Estimates for ideal, clean interfaces

- film of FeCo(110) (Pm-3m) on NiSb(10-11) (P63/mmc): estimated r2SCAN+rVV10 work of separation 2.92 J/m²